Estimated by a model fitted to DFT

We ran ML-predicted r2SCAN+rVV10 on Pm-3m VRh3(100) on Pnma SrCO3(101) (remark: this method failed a lab check: work of separation) and found that its work of separation is 1 J/m².
We ran ML-predicted r2SCAN+rVV10 on P63/mmc Hf(0001) on P63/mmc InSe(0001) (remark: this method failed a lab check: work of separation) and found that its work of separation is 1.8 J/m².
We ran ML-predicted r2SCAN+rVV10 on Ag(111) on Ni2B(101) (CuAl2 structure) (remark: this method has passed no lab check, and failed one on pairs that react) and found that its work of separation is 2.8 J/m².
We ran ML-predicted r2SCAN+rVV10 on Sr₂Ta₂O₇(010) [Cmcm] grown on NaCl(110) [Fm3̄m] and found that its work of separation is 0.7 J/m².